Machine-learning estimates, not calculations

ML-predicted DFT-HSE06 run on wurtzite GaN (P63mc), interstitial Cl next to interstitial Ni finished: Eb (positive = bound) for Fermi level at the conduction band minimum = 0.5 eV
ML-DFT-HSE06 run on 3C-SiC (F-43m), Ba on Si's site next to N on C's site finished: Eb (positive = bound) for Ba_Si^0 + N_C^+ ⇌ (Ba_Si–N_C)^+ = 1.46 eV
surrogate DFT-HSE06 run on monoclinic HfO2 (P21/c, no. 14), Sr_Hf–Ba_Hf pair finished: Eb (positive = bound) for neutral defects = 1.71 eV
ML-predicted DFT-HSE06 run on c-Si, Zn_Si–La_Si pair finished: Eb (positive = bound) for La_Si^0 + Zn_Si^- ⇌ (La_Si–Zn_Si)^- = 1.85 eV
ML-estimated DFT-HSE06 run on theta-Al2O3 (C2/m, no. 12), Sn_Al–Se_O pair finished: Eb (positive = bound) for neutral defects = 0.47 eV
ML-DFT-HSE06 run on monoclinic ZrO2 (P21/c), N on O's site next to interstitial N finished: Eb (positive = bound) for Fermi level at the conduction band minimum = -0.41 eV
ML-DFT-HSE06 run on α-quartz SiO2, Vac_Si–As_O pair finished: Eb (positive = bound) for neutral defects = 8.1 eV
surrogate DFT-HSE06 run on zinc blende GaP (F-43m, no. 216), Te_P–Ta_Ga pair finished: Eb (positive = bound) for neutral defects = 0.82 eV
ML-predicted DFT-HSE06 run on wurtzite ZnO (P63mc, no. 186), Cl_i–Y_Zn pair finished: Eb (positive = bound) for Fermi level in the middle of the gap = -0.36 eV
ML-estimated DFT-HSE06 run on monoclinic Ga2O3, H_i–Ti_Ga pair finished: Eb (positive = bound) for Ti_Ga^+ + H_i^+ ⇌ (Ti_Ga–H_i)^2+ = -0.39 eV